Machine-learning estimates, not calculations

Within ML-r²SCAN+rVV10, Pd(111) with a Mo3Te4(01-12) overlayer is found to have an interfacial work of separation of 1.57 J m-2.

PmPo(100) with a MnPt(101) overlayer was studied in ML-r²SCAN+rVV10, where its interfacial work of separation equals 2.09 J m-2.

Within ML-r²SCAN+rVV10, Pm-3m TbZn(110) on Imma BaPbO3(001) (remark: this method failed a lab check: work of separation) is found to have an interfacial work of separation of 3.8 J m-2.

Within ML-r²SCAN+rVV10, Ni(111) on SiO2(111) (α-cristobalite structure) (remark: this method failed a lab check: a work of adhesion's change between two substrates) is found to have an interfacial work of separation of 0.97 J m-2.

Within ML-r²SCAN+rVV10, NbIr(101) with a Ta2Ni(110) overlayer is found to have an interfacial work of separation of 5.14 J m-2.

Within ML-r²SCAN+rVV10, TaC(100) with a ThN(100) overlayer is found to have an interfacial work of separation of 2.15 J m-2.

Within ML-r²SCAN+rVV10, HfIr3(110) with an Os(0001) overlayer is found to have an interfacial work of separation of 5.28 J m-2.

Within ML-r²SCAN+rVV10, Cd2GeAs4(001) with a WC(10-10) overlayer (remark: this method failed a lab check: work of separation) is found to have an interfacial work of separation of 1.52 J m-2.

Fm-3m TiC(100) on I4/mmm Ca4P2O(110) was studied in ML-r²SCAN+rVV10 (remark: this method failed a lab check: work of separation), where its interfacial work of separation equals 0.59 J m-2.

Within ML-r²SCAN+rVV10, Nb(110) with an Ir3Si4(100) overlayer is found to have an interfacial work of separation of 4.06 J m-2.

Mg2Sn(111) with a Zr5Si3(0001) overlayer was studied in ML-r²SCAN+rVV10 (remark: this method failed a lab check: work of separation), where its interfacial work of separation equals 2.5 J m-2.

AlInP2(100) [zincblende (110)] with a SrSnO3(010) overlayer was studied in ML-r²SCAN+rVV10, where its interfacial work of separation equals 2.07 J m-2.

Ga2Te5(121) with a Zr3AlN(021) overlayer was studied in ML-r²SCAN+rVV10 (remark: this method failed a lab check: work of separation), where its interfacial work of separation equals 2.65 J m-2.

I4/mmm HfH2(112) on Pm-3m TmIn3(100) was studied in ML-r²SCAN+rVV10, where its interfacial work of separation equals 2.13 J m-2.

Within ML-r²SCAN+rVV10, the LaOCl(001) (matlockite type)–Ag(001) interface (remark: this method failed a lab check: a work of adhesion's change between two substrates) is found to have an interfacial work of separation of 0.46 J m-2.

Fm-3m YSe(100) on Fm-3m LaS(100) was studied in ML-r²SCAN+rVV10, where its interfacial work of separation equals 1.47 J m-2.

Ti3AlC2(0001) with a Zr5Si3(10-10) overlayer was studied in ML-r²SCAN+rVV10, where its interfacial work of separation equals 4.06 J m-2.

Within ML-r²SCAN+rVV10, the TaN-terminated TaN(10−11) (tungsten carbide structure)–Tl(0001) interface (remark: this method has passed no lab check, and failed one on pairs that react) is found to have an interfacial work of separation of 1.55 J m-2.

I4/mmm Pt2Si(101) on Fm-3m MgO(100) was studied in ML-r²SCAN+rVV10 (remark: this method failed a lab check: work of separation), where its interfacial work of separation equals 0.82 J m-2.

La2Pd2O5(100) with an As(0001) overlayer was studied in ML-r²SCAN+rVV10 (remark: this method failed a lab check: work of separation), where its interfacial work of separation equals 0.63 J m-2.

Within ML-r²SCAN+rVV10, Cmcm CaAg(010) on P63/mmc Ho(0001) is found to have an interfacial work of separation of 1.54 J m-2.

ZrTe3(001) with a NbC(100) overlayer was studied in ML-r²SCAN+rVV10, where its interfacial work of separation equals 0.75 J m-2.

P4/mbm Hf3Ge2(110) on 4H SiC(11-20) was studied in ML-r²SCAN+rVV10 (remark: this method failed a lab check: work of separation), where its interfacial work of separation equals 3.35 J m-2.

Within ML-r²SCAN+rVV10, V2C(010) with a TaAs2(20-1) overlayer is found to have an interfacial work of separation of 3.17 J m-2.

Within ML-r²SCAN+rVV10, the LaGaO3(120) (orthorhombic perovskite type)–Ru(0001) interface (remark: this method failed a lab check: a work of adhesion's change between two substrates) is found to have an interfacial work of separation of 1.71 J m-2.

GaP(110) with a PdS2(001) overlayer was studied in ML-r²SCAN+rVV10, where its interfacial work of separation equals 0.33 J m-2.

Within ML-r²SCAN+rVV10, P3121 Te(10-10) on P-3m1 MgI2(0001) is found to have an interfacial work of separation of 0.18 J m-2.

Cu3NbS4(110) with a Ta2Se3(10-1) overlayer was studied in ML-r²SCAN+rVV10 (remark: this method failed a lab check: work of separation), where its interfacial work of separation equals 0.47 J m-2.

Within ML-r²SCAN+rVV10, NdPt2(110) with a ZrGe2(010) overlayer is found to have an interfacial work of separation of 3.28 J m-2.

Bi2Se3(0001) with a β-W(100) overlayer was studied in ML-r²SCAN+rVV10 (remark: this method failed a lab check: work of separation), where its interfacial work of separation equals 2.27 J m-2.

Within ML-r²SCAN+rVV10, Gd3BiO3(100) with a ScPd3(100) overlayer (remark: this method failed a lab check: work of separation) is found to have an interfacial work of separation of 2.23 J m-2.

Within ML-r²SCAN+rVV10, the ScN(001) (rock salt type)–Sr(111) interface (remark: this method failed its lab check) is found to have an interfacial work of separation of 0.68 J m-2.